At the ML-r²SCAN level, SrCu2S2 in I4_1/amd (remark: without LO-TO splitting) shows a highest zone-center phonon frequency of 386 cm-1.
According to ML-r²SCAN, Y3Br2ClO3 in P-1 (remark: without LO-TO splitting) has a highest zone-center phonon frequency of 580 cm-1.
At the ML-r²SCAN level, Nd3UO6Br3 in P6_3/m (remark: without LO-TO splitting) shows a highest zone-center phonon frequency of 709 cm-1.
At the ML-PBEsol+U level, Yb2CeHfO7 in C2/c (remark: without LO-TO splitting) shows a highest zone-center phonon frequency of 671 cm-1.
According to ML-r²SCAN, K6Mg2Si3Te10 in P1 (remark: without LO-TO splitting) has a highest zone-center phonon frequency of 436 cm-1.
At the ML-HSEsol level, InAsSe3 in Pnma (remark: without LO-TO splitting) shows a highest zone-center phonon frequency of 251 cm-1.
At the ML-r²SCAN+rVV10 level, SrCsS4 in P-1 (remark: without LO-TO splitting) shows a highest zone-center phonon frequency of 544 cm-1.
According to ML-r²SCAN, Ti4N3 in I4/mmm (remark: without LO-TO splitting) has a highest zone-center phonon frequency of 637 cm-1.
At the ML-r²SCAN level, Li6TaSe4Br3 in P1 (remark: without LO-TO splitting) shows a highest zone-center phonon frequency of 414 cm-1.
According to ML-r²SCAN, Mg2TeS in I-42d (remark: without LO-TO splitting) has a highest zone-center phonon frequency of 336 cm-1.
At the ML-r²SCAN level, delta-LiAlO2 (remark: without LO-TO splitting) shows a highest zone-center phonon frequency of 663 cm-1.
According to ML-r²SCAN+U, Ca2FeO3 in Immm (remark: without LO-TO splitting) has a highest zone-center phonon frequency of 520 cm-1.
According to ML-HSE, C2H4LiNaO5 in P-1 (remark: without LO-TO splitting) has a highest zone-center phonon frequency of 3367 cm-1.
According to ML-r²SCAN, FrRbI2O4F4 in Cm (remark: without LO-TO splitting) has a highest zone-center phonon frequency of 839 cm-1.
At the ML-r²SCAN level, BaSr2Al6O12 in R-3m (remark: without LO-TO splitting) shows a highest zone-center phonon frequency of 990 cm-1.
According to ML-r²SCAN, CdAl2O4 in I4_1/amd (remark: without LO-TO splitting) has a highest zone-center phonon frequency of 773 cm-1.